These calculated values have been blurred a little, so none is exact.

When Li at the Al position (Li(Al)) in w-aluminium nitride is treated with approximate r²SCAN, the donor level (1+/0) above Ev is -0.1 eV.
For C on S's site next to Re on Mo's site in 2H-MoS2 (P63/mmc), the acceptor level (0/1−) above Ev at the approximate r²SCAN level of theory is 0.5 eV.
Here the transition level (4+/2+) above Ev for a vacancy–O defect pair (V(In)–O(P)) in ZB indium monophosphide (remark: O_P–v_In(+4) can rearrange into a lower defect; the host may rearrange around O_P–v_In(+4); O_P–v_In(+2) can rearrange into a lower defect; O_P–v_In can rearrange into a lower defect; the host may rearrange around O_P–v_In(+2); at or just beyond a band edge in HSE06) is given by approximate HSE06 as about -0.8 eV.
In approximate r²SCAN, the donor level (1+/0) above Ev associated with Hf on Al's site next to a vacancy of O in rhombohedral LaAlO3 (R-3c) is 4.19 eV.
For a vacancy–vacancy defect pair (V(O)–V(Ge)) in alpha-quartz germanium(IV) oxide (P3_121) (remark: the host may rearrange around v_Ge–v_O(0); v_Ge–v_O(0) may not be converged; v_Ge–v_O can rearrange into a lower defect), the donor level (1+/0) above Ev at the approximate r²SCAN level of theory is about 1.4 eV.
Note that the approximate PBE0 acceptor level (0/1−) above Ev for a vacancy of O next to interstitial H in cubic Sc2O3 (Ia-3) (remark: the atom fills the vacancy) is 5.73 eV.
For a system consisting of a vacancy–Na defect pair (V(Cd)–Na(Cd)) in zinc-blende cadmium(II) telluride (F-43m), the approximate r²SCAN transition level (1−/3−) above Ev is 1.08 eV.
We report the approximate HSE06 donor level (1+/0) above Ev for a vacancy–Sc defect pair (V(N)–Sc(Ga)) in α-gallium mononitride as 2.63 eV.
The short answer is that the approximate r²SCAN double donor level (2+/1+) above Ev for a N–Hf defect pair (N(O)–Hf(Ga)) in beta-gallium sesquioxide (C2/m) is 0.27 eV.
For Sn on Hf's site next to Y on Hf's site in monoclinic HfO2 (P21/c), the acceptor level (0/1−) above Ev expected from approximate PBE0 is about 1.2 eV.
